Surrogate-model predictions

GaN, pair made of a Ga interstitial and the Cl interstitial (Ga_i–Cl_i) by ML-DFT-HSE06 (remark: shallow levels aren't counted) -> trap level E_t − E_v (1+/0) 2.5 eV
ordered Hf0.5Zr0.5O2 [Pc], pair made of W incorporated on the Hf sublattice and K incorporated on the Hf sublattice (W_Hf–K_Hf), long-range-ordered alloy by surrogate DFT-HSE06 (remark: shallow levels aren't counted) -> trap level E_t − E_v (1-/2-) 3.66 eV